Surrogate-model predictions for real and hypothetical materials (not first-principles results):

Calculations on amorphous Sb61Se39 with ML-r2SCAN+D3 (remark: a learned potential made the glass) yield a predicted gap without tail states of 1.07 eV.
Calculations on the NaNbO₃–LaAlO₃ heterointerface (substrate: KTa₀.₂₅Sb₀.₇₅O₃(001)) with an ML model of a dielectric-dependent hybrid + SOC (remark: this method failed a lab check) yield a hole barrier from the first layer into the second of 0.02 eV.
Calculations on MnC₂N₂H₁₀Cl₄ in P2₁/c, No. 14 with ML-r2SCAN+D4 yield a shear modulus of 9.3 GPa.
Calculations on amorphous magnesium aluminum silicon zirconium oxynitride (Al/(Mg+Al+Si+Zr) = 0.33, Si/(Mg+Al+Si+Zr) = 0.21, Zr/(Mg+Al+Si+Zr) = 0.11, N/(N+O) = 0.5) with ML-r2SCAN (remark: a learned potential made the glass) yield a static dielectric constant of 11.5.
With ML-r2SCAN, we obtain for a-B₀.₄₆Sn₀.₃Ga₀.₂In₀.₀₄O₁.₆₅ (remark: a learned potential made the glass) a static dielectric constant of 9.1.
Calculations on AlZn3Ga3B2O12 in P1 with ML-HSE06 yield an electronic permittivity of 3.31.
With ML-r2SCAN with hybrid band edges, we obtain for Si with an a-Al₀.₈Pr₀.₂O₁.₅ overlayer (remark: a learned potential made the glass; this method failed a lab check; 4f levels left out) an electron barrier of 1.71 eV.
Calculations on a (31-1) slab of Ho₄CdS₇ in Cm, No. 8 with ML-r2SCAN yield a surface energy of 0.68 J/m².
Calculations on cubic TiN(100) on orthorhombic CaTiO₃(001) with ML-r2SCAN+rVV10 (remark: this method failed a lab check) yield a work of separation of 1.48 J/m².
Calculations on a (001) slab of Er₅Si₄ in Pnma, No. 62 with ML-r2SCAN yield a surface energy of 1.32 J/m².
Calculations on single-layer MoTe₂ with an a-Lu₀.₆Hf₀.₄O₁.₂₄N₀.₃₁ overlayer with ML-r2SCAN with hybrid band edges (remark: a learned potential made the glass; this method failed a lab check) yield an electron barrier of 2.29 eV.
Calculations on KZn₃CrCN₄ in I4, No. 79 with ML-r2SCAN yield a shear modulus of 29.7 GPa.
With ML-r2SCAN, we obtain for the Mo–Ta antisite pair in Ta₂MoN₅ in Cmcm, No. 63 (charge: 0) an energy to exchange two nearby atoms of -0.24 eV.
Calculations on Ca₄MnSi₂Pt₁₄Rh₂ in P-6, No. 174 with ML-r2SCAN yield a formation energy of -0.77 eV per atom.
With ML-r2SCAN+rVV10, we obtain for Ni(001) on Li2O(110) (antifluorite structure) (remark: this method failed a lab check) a work of separation of 1.53 J/m².
With ML-r2SCAN+U+rVV10, we obtain for Ti₃VO₅ in C2/m, No. 12 a predicted band gap of 0.52 eV.
With ML-r2SCAN, we obtain for Pt₄Zn₇Ga in P-1, No. 2 a predicted band gap of 0.00 eV.
Calculations on cubic TiN(100) on rhombohedral PdCoO₂(0001), coincidence cell 4 with ML-r2SCAN+rVV10 (remark: this method failed a lab check) yield a work of separation of 3.61 J/m².
Calculations on CrIn₂ in Immm, No. 71 with ML-r2SCAN yield a bulk modulus of 63 GPa.
With ML-r2SCAN, we obtain for Ca₃YIn₂ in Pmc2₁, No. 26 a predicted band gap of 0.00 eV.
Calculations on a-Mg₀.₅Zr₀.₂₅P₀.₂₅O₁.₆₃ with ML-r2SCAN with HSE06's shift (remark: a learned potential made the glass; this method failed a lab check) yield a predicted Tauc gap of 5.63 eV.
With ML-r2SCAN, we obtain for the (60-1) surface of Sr2LaIrO6 in C2/m (from the bulk band edges) an ionization potential of 4.08 eV.
Calculations on hexagonal MoSe₂(0001) on orthorhombic SnTe(100) with ML-r2SCAN+rVV10 (remark: this method failed a lab check) yield a work of separation of 0.34 J/m².
Calculations on a (110) slab of AgZn₄Ga₄ in I4/mmm, No. 139 with ML-r2SCAN yield a surface energy of 0.54 J/m².
Calculations on the (120) surface of ScAlO3 in Pna21 with ML-r2SCAN yield a surface energy of 1.65 J/m².
Calculations on indium at the cadmium position in ordered CdSe₀.₇₅S₀.₂₅ in Pmn2₁, No. 31 with ML-r2SCAN+rVV10 with HSE06 band edges (remark: further charges may be stable) yield a transition level above valence band (+1/0) of 1.71 eV.
Calculations on the (110) surface of Co5Ni in Cmmm with ML-r2SCAN+rVV10 yield a work function of 4.59 eV.
With ML-r2SCAN, we obtain for Y5Mg4Al4 in I4/m a resistivity at 300 K of 68 μΩ cm.
With ML-r2SCAN with HSE06's shift, we obtain for a-Si₀.₃₈Te₀.₃₅Ti₀.₁₈Ba₀.₀₉O₁.₉₁ (remark: a learned potential made the glass; this method failed a lab check) a predicted Tauc gap of 3.89 eV.
Calculations on a (011) slab of Ir₈Ag₁₆Ge₂₃Si in P1, No. 1 with ML-RPBE yield an adsorption energy of H by RPBE of -0.26 eV.
Calculations on LiBeY₅V₂N₈ in C2/m, No. 12 with ML-r2SCAN yield a formation energy of -1.53 eV per atom.
With ML-r2SCAN+rVV10, we obtain for the Ag(111)–PbO(001) (litharge type) interface (remark: this method failed a lab check) a work of separation of 0.56 J/m².